Machine-learning estimates for possibly hypothetical materials (not first-principles results):

Crystal	Space group	Case	Functional	Remark	Result
ScIrZn4(210) surface	F-43m, no. 216	from the bulk band edges	ML-hybrid DFT (HSE06)	-	VBM depth below vacuum 3.99 eV
NiAl2O4	P-4	-	ML-hybrid DFT (HSE06)	-	total (electronic + ionic) dielectric constant 7.7
AlGa4Sb5(120) surface	I-4, no. 82	-	ML-DFT (r2SCAN)	-	VBM depth below vacuum 4.76 eV
amorphous InSbSe (atomic ratio In:Sb:Se = 5:13:82)	-	-	ML-r²SCAN+rVV10	a learned potential made the glass	formation energy -0.06 eV/atom
InAs/amorphous Y2O3 interface	-	-	ML-r²SCAN with hybrid band edges	a learned potential made the glass; this method failed a lab check	conduction band offset (Y2O3 relative to InAs) 3.05 eV
HfNi2Si2–β-Ga2O3(100) interface	-	-	ML-DFT (r2SCAN)	-	areal energy density of the interface -0.63 J m⁻²
Na2GeO3	P2_12_12_1, no. 19	-	ML-hybrid DFT (HSE06)	-	estimated Eg 4.89 eV
Bi4CoS7	P-3m1	neutral S vacancy, S-rich	ML-HSE06+D3	-	defect formation enthalpy ΔHf 1.53 eV